# Approximate values from a learned model for materials that may not exist (not first-principles results)

C₁₈H₁₄BrNO₂S (P-1, No. 2) by ML-HSE06 => predicted energy gap 3.7 eV
Lu2Mg3S6 (Fddd) by ML-HSE06 => predicted energy gap 3.1 eV
ZrSnSi₂Se₆ (P-31c, No. 163) by ML-DD-RSH-CAM with spin-orbit coupling => predicted energy gap 1.5 eV
Sr₄AsPCl₂ (P2/m, No. 10) by ML-HSE06 => predicted energy gap 2.0 eV
Be₂AlPN₄ (P-4m2, No. 115) by ML-DD-r2SCANH with spin-orbit coupling => predicted energy gap 5.6 eV
MgMn2Br4F2 (C2/m) by ML-HSE06 => predicted energy gap 4.6 eV
Sn2GeO4 (P-1) by ML-HSE06 => predicted energy gap 2.3 eV
Al₂BCl₉O₂₇ (R-3, No. 148) by ML-HSE06 => predicted energy gap 6.9 eV
Cs₃BiTe₃ (P2₁/m, No. 11) by ML-HSE06 => predicted energy gap 1.8 eV
BaCaSiS₄ (P2₁/m, No. 11) by ML-HSE06 => predicted energy gap 3.8 eV
MnAg₂Sn₆As₂ (P1, No. 1) by ML-HSE06 => predicted energy gap 0.0 eV
(SO₃F)₂(Br₂) (P2₁/c, No. 14) by ML-HSE06 => predicted energy gap 4.5 eV
Ba₁₀As₂Se₇ (P2₁/c, No. 14) by ML-GW (G0W0 from r2SCAN) => predicted energy gap 1.9 eV
Ba₂Mg₃H₁₀ (C2/m, No. 12) by ML-HSE06 => predicted energy gap 3.9 eV
K₂Ge₂Sb₅·10H₂O (C2, No. 5) by ML-HSE06 => predicted energy gap 1.8 eV
Ga₂GeS (Pmc2₁, No. 26) by ML-HSE06 => predicted energy gap 1.3 eV